| formula | space group | system | theory | remark | result |
|---|---|---|---|---|---|
| GeTeS | Pmmn, no. 59 | - | ML-r2SCAN+rVV10 | - | estimated electronic band gap 0.00 eV |
| CaHI | P4/nmm, no. 129 | - | ML-hybrid DFT (HSE06) | - | high-frequency dielectric constant 4.17 |
| VAgCs2Se4 | Fddd, no. 70 | Vac_Se⁰ center, Se-rich | ML-r2SCAN+rVV10 | - | energy of formation 2.63 eV |
| PdTl2I2Cl2 | Pmm2, no. 25 | - | ML-hybrid DFT (HSE06) | - | estimated electronic band gap 1.44 eV |
| bismuth aluminum yttrium oxide glass (Bi0.86Al0.1Y0.04O1.5) | - | - | ML-r2SCAN+rVV10 | a learned potential made the glass | Young modulus 45.2 GPa |
| InSiSb | P3, no. 143 | - | ML-r2SCAN+rVV10 | - | ΔEf 0.01 eV per atom |
| Hg16Cd15MgTe32 | I-4m2, no. 119 | (211) face | ML-DFT (r2SCAN) | - | surface energy σ 0.26 J m⁻² |
| Ca2ZnN2(001)/GaAs(100) heterostructure, coincidence cell 2 | - | - | ML-r2SCAN+rVV10 with HSE06 band edges | - | valence band offset of Ca2ZnN2 with respect to GaAs -0.41 eV |